Predictions of a model fitted to DFT for real and hypothetical materials:

InxAl1−xN (x = 0.1875)/MgxZn1−xO (x = 0.0625), pseudomorphic on Al0.5Ga0.5N(10−10); ML-HSE06 + SOC (remark: this method failed a lab check); band offset CBM(Mg0.0625Zn0.9375O) − CBM(In0.1875Al0.8125N): -0.53 eV
In0.5Al0.5P/In0.75Al0.125Ga0.125As0.8125Sb0.1875 on InP(110); ML-HSE06 + SOC (remark: this method failed a lab check); band offset CBM(In0.75Al0.125Ga0.125As0.8125Sb0.1875) − CBM(In0.5Al0.5P): -0.46 eV
amorphous Co0.57Fe0.32Y0.11; ML-r2SCAN meta-GGA (remark: a learned potential made the glass); energy of formation ΔEf: 0.03 eV atom⁻¹
β-Al0.75In0.5Ga0.75O3/β-Al0.25In0.25Ga1.5O3, pseudomorphic on β-Al0.5In0.5GaO3(001); an ML model of a dielectric-dependent hybrid + SOC (remark: this method failed a lab check); band offset CBM(β-Al0.25In0.25Ga1.5O3) − CBM(β-Al0.75In0.5Ga0.75O3): -0.11 eV